Machine-learning estimates, not calculations

| Formula | Theory | Remark | Work of separation [J m-2] |
|---|---|---|---|
| film of Mo3Ga(110) on Sr3SiO(010) | surrogate r2SCAN+rVV10 | this method failed a lab check: work of separation | 1.87 |